Estimated by a model fitted to DFT

Formula, Symmetry, Case, Functional, Remark, Result
tetragonal TiSrO3, -, nearest-neighbor F_O–N_O pair, surrogate HSE06, shallow levels aren't counted, (+6/+5) charge transition level above the VBM 1.06 eV
ZrHfO4, "Pc, monoclinic", "nearest-neighbor Ag_Zr–Be_Hf pair, long-range-ordered alloy", ML-estimated HSE06, shallow levels aren't counted, (-4/-5) charge transition level above the VBM 2.34 eV
monoclinic ZrO2, -, nearest-neighbor Al_Zr–P_O pair, ML-HSE06, shallow levels aren't counted, (+6/+4) charge transition level above the VBM 1.38 eV
α-quartz SiO2, P3221, Br on O's site next to O on Si's site, surrogate HSE06, shallow levels aren't counted, acceptor ionization energy (0/-1) 3.78 eV